Properties predicted by machine learning for real and hypothetical materials.

We ran ML-r²SCAN on the (001) surface of SrZr3CS5 [Cmcm] (from the bulk band edges) and found that its ionization energy is 4.02 eV.

When the (001) face of ordered CuIn0.5Al0.5Se2 [I-42m] (from the bulk band edges) is calculated with ML-HSE, the ionization energy is 5.31 eV.

When the (11-20) surface of W18Se35S [P3m1] (from the bulk band edges) is calculated with ML-r2SCAN+rVV10, the ionization energy is 5.11 eV.

When the (010) face of CoCu2SiO5 [C2/c] (from the bulk band edges) is calculated with ML-r2SCAN+U, the ionization energy is 6.34 eV.

When the (100) face of CaGeN2 [P2_12_12_1] (from the bulk band edges) is calculated with ML-r²SCAN, the ionization energy is 4.64 eV.

We ran ML-HSE on the (112) face of Mg24PN15 [P4/nmm] (from the bulk band edges) and found that its ionization energy is 3.96 eV.

When the (21-31) face of Be4BPS4 [R3m] (from the bulk band edges) is calculated with ML-r2SCAN+rVV10, the ionization energy is 5.87 eV.

We ran ML-HSE on the (100) face of CrBF6 [C2/m] (from the bulk band edges) and found that its ionization energy is 10.44 eV.

When the (112) face of ScVO4 (scandium orthovanadate) [I4_1/a] (from the bulk band edges) is calculated with ML-HSE, the ionization energy is 8.63 eV.

We ran ML-r2SCAN+rVV10 on the (010) face of Ra2GeSe4 [Pnma] (from the bulk band edges) and found that its ionization energy is 5.57 eV.

When the (001) surface of LaAs3O5 [Pmm2] (from the bulk band edges) is calculated with ML-r²SCAN, the ionization energy is 5.70 eV.

When the (100) surface of BaO3 [P-421m] (from the bulk band edges) is calculated with ML-HSE, the ionization energy is 5.84 eV.

We ran ML-r²SCAN on the (110) surface of KO3 [I4/mcm] (from the bulk band edges) and found that its ionization energy is 5.11 eV.

When the (01-12) face of ScNaO2 [R-3m] (from the bulk band edges) is calculated with ML-HSE, the ionization energy is 5.91 eV.

When the (210) surface of Ca3N2 [Pn-3m] (from the bulk band edges) is calculated with ML-HSE, the ionization energy is 2.87 eV.

We ran ML-HSE on the (100) face of LuO2 [P2_1/c] (from the bulk band edges) and found that its ionization energy is 7.07 eV.